Surrogate-model predictions

compound; method; remark; interfacial work of separation [J/m^2]
I4/mcm Cr5B3(101) on Pm-3m FeCo(110); ML-r2SCAN+rVV10; -; 5.06
P63/mmc Hf2S(0001) on R-3c AlF3(11-20); ML-r2SCAN+rVV10; this method failed a lab check: work of separation; 1.33